Approximate values from a learned model for known or invented materials (not calculations).

Compound  Symmetry  Functional  Result
Hf2CoIr4Cu3  P-4m2  ML-DFT (r2SCAN)  elastic constant (C33) 298 GPa
BaSrPdO3  Imm2  ML-hybrid DFT (HSE06)  refractive index 2.17